Estimated by a model fitted to DFT

When CoSi(110) covered by LaNi2(110) is calculated with ML-r2SCAN+rVV10, the work of separation is 3.3 J/m2.
When Mg(0001) covered by Lu(10-11) is calculated with ML-r2SCAN+rVV10, the work of separation is 1.9 J/m2.
When NdAlO3(11-20) covered by cubic ZnS(110) is calculated with ML-r2SCAN+rVV10, the work of separation is 0.8 J/m2.
When Cmcm Nb2B3(010) on R-3 MgPdF6(01-12) is calculated with ML-r2SCAN+rVV10 (remark: this method failed a lab check: work of separation), the work of separation is 5.3 J/m2.
We ran ML-r2SCAN+rVV10 on NiSi(001) covered by PdGa(110) and found that its work of separation is 3.2 J/m2.
We ran ML-r2SCAN+rVV10 on P63/mcm Hf5Ge3(0001) on P-6m2 InSe(0001) (remark: this method failed a lab check: work of separation) and found that its work of separation is 2 J/m2.
We ran ML-r2SCAN+rVV10 on BaGeO3(001) covered by TaN(11-20) (P-62m) (remark: this method failed a lab check: work of separation) and found that its work of separation is 0.9 J/m2.
When Pbcm CaNb2O4(010) on Fd-3m Ge(111) is calculated with ML-r2SCAN+rVV10, the work of separation is 1.3 J/m2.
We ran ML-r2SCAN+rVV10 on tetragonal BaTiO3(100) covered by Co2AlSi2(0001) (remark: this method failed a lab check: work of separation) and found that its work of separation is 1.3 J/m2.
We ran ML-r2SCAN+rVV10 on P4/mmm NbIr(101) on Fm-3m Pt(100) and found that its work of separation is 5.4 J/m2.
We ran ML-r2SCAN+rVV10 on Y2C3(110) covered by Co2AlSi2(11-20) and found that its work of separation is 2.4 J/m2.
When Fm-3m NdTe(100) on Fm-3m YSe(100) is calculated with ML-r2SCAN+rVV10, the work of separation is 0.6 J/m2.
When Li3P(0001) covered by PdHg(110) is calculated with ML-r2SCAN+rVV10 (remark: this method failed a lab check: work of separation), the work of separation is 0.9 J/m2.
We ran ML-r2SCAN+rVV10 on cubic C(111) covered by TiTe2(0001) (remark: this method failed a lab check: work of separation) and found that its work of separation is 1.3 J/m2.
We ran ML-r2SCAN+rVV10 on PdCoO2(01-12) covered by YZn(110) and found that its work of separation is 3.2 J/m2.
We ran ML-r2SCAN+rVV10 on WO3(001) covered by TbN(100) and found that its work of separation is 1 J/m2.
When Pnma PtSi(100) on Fm-3m NbC(100) is calculated with ML-r2SCAN+rVV10, the work of separation is 2.4 J/m2.
We ran ML-r2SCAN+rVV10 on Fddd TiSi2(001) on Pm-3m LaMg(110) and found that its work of separation is 2.3 J/m2.
When CuSe2(010) covered by MgB2(10-11) is calculated with ML-r2SCAN+rVV10, the work of separation is 1.8 J/m2.
When P6/mmm NbAu2(10-11) on Pa-3 MgTe2(110) is calculated with ML-r2SCAN+rVV10 (remark: this method failed a lab check: work of separation), the work of separation is 1.6 J/m2.
We ran ML-r2SCAN+rVV10 on SrTl(110) covered by Nb2C(011) and found that its work of separation is 1.8 J/m2.
When P63/mmc Ti(0001) on Fm-3m ScB12(111) is calculated with ML-r2SCAN+rVV10, the work of separation is 8.6 J/m2.
When P63/mmc Tc(10-10) on C2/c BiVO4(11-1) is calculated with ML-r2SCAN+rVV10 (remark: this method failed a lab check: work of separation), the work of separation is 1.5 J/m2.
We ran ML-r2SCAN+rVV10 on ScNbO4(110) covered by Cu2GeS3(010) and found that its work of separation is 0.9 J/m2.